Estimated by a model fitted to DFT

Formula & Method & Remark & Work of separation W_sep [J/m^2] \\
\hline
YSi(001)/YPd3(110) interface & ML-r2SCAN+rVV10 & - & 3.42 \\
Ba3P2O8(0001)/trigonal SiO2(01-11) interface & ML-r2SCAN+rVV10 & - & 0.71 \\
Ru(0001)/BeO(11−20) interface & ML-r2SCAN+rVV10 & this method failed a lab check: a work of adhesion's change between two substrates & 1.08 \\
ScS(100)/GdNbO4(010) interface & ML-r2SCAN+rVV10 & this method failed a lab check: work of separation & 1.67 \\
WC(10-10)/Sr3P4(110) interface & ML-r2SCAN+rVV10 & this method failed a lab check: work of separation & 1.88 \\
Ru(0001) on SrMoO4(001) (scheelite structure) & ML-r2SCAN+rVV10 & this method failed a lab check: a work of adhesion's change between two substrates & 0.99 \\
ScNi2(110)/TaO2(110) interface & ML-r2SCAN+rVV10 & - & 3 \\
RuO2(110)/ScB2(10-11) interface & ML-r2SCAN+rVV10 & - & 3.36 \\
PtTe(0001)/V3Sn(100) interface & ML-r2SCAN+rVV10 & - & 1.95 \\
NbAs(101)/BaAg5(0001) interface & ML-r2SCAN+rVV10 & - & 1.81 \\
Ta2C(0001)/PdTe(0001) interface & ML-r2SCAN+rVV10 & - & 3.44 \\
P3121 GeO2(10-10) on P3221 SiO2(10-10) & ML-r2SCAN+rVV10 & - & 4.73 \\
P4/nmm TaMoN(001) on Fm-3m CsF(100) & ML-r2SCAN+rVV10 & this method failed a lab check: work of separation & 0.93 \\
MoSi2(101)/TiSi2(021) (Cmcm) interface & ML-r2SCAN+rVV10 & - & 2.78 \\
Pm-3m ThTe(110) on Pm-3m ErMg(111) & ML-r2SCAN+rVV10 & - & 1.77 \\
MgS(100)/ZnTe(110) interface & ML-r2SCAN+rVV10 & - & 0.23 \\
Nb(110)/Y-ended YB2(11−21) interface & ML-r2SCAN+rVV10 & this method has passed no lab check, and failed one on pairs that react & 2.2 \\
Fm-3m Al(111) on Fm-3m K2O(111) & ML-r2SCAN+rVV10 & this method failed a lab check: work of separation & 0.39 \\
CoSi2(111)/Sb2Te(0001) interface & ML-r2SCAN+rVV10 & - & 0.81 \\
FePt(101)/GaS(0001) interface & ML-r2SCAN+rVV10 & this method failed a lab check: work of separation & 0.72 \\
HfSe3(001)/MgB4(001) interface & ML-r2SCAN+rVV10 & - & 1.16 \\
LiPd(0001)/BaMoO3(100) interface & ML-r2SCAN+rVV10 & - & 1.87 \\
W2C(010)/WB(001) interface & ML-r2SCAN+rVV10 & - & 5.12 \\
Pt2Si(100)/K2SnCl6(110) interface & ML-r2SCAN+rVV10 & this method failed a lab check: work of separation & 0.39 \\
Fm-3m Ag(111) on I4/mmm MoSi2(110) & ML-r2SCAN+rVV10 & - & 2.27 \\
Sr2PdO3(101)/CaF2(111) interface & ML-r2SCAN+rVV10 & - & 0.67 \\
Pt2Si(101)/Ru2Si(001) interface & ML-r2SCAN+rVV10 & - & 3.01 \\
PrB6(111)/ε-GaSe(0001) interface & ML-r2SCAN+rVV10 & this method failed a lab check: work of separation & 0.3 \\
IrSi(011)/Pd4Se(100) interface & ML-r2SCAN+rVV10 & - & 3.62 \\
Ca(111)/NaF(001) interface & ML-r2SCAN+rVV10 & this method failed a lab check: a work of adhesion's change between two substrates & 0.36 \\
C2/c GdNbO4(110) on Pm-3m Ca3PN(110) & ML-r2SCAN+rVV10 & - & 1.59 \\
Pa-3 PdSb2(111) on P63/mmc MoS2(0001) & ML-r2SCAN+rVV10 & this method failed a lab check: work of separation & 0.77 \\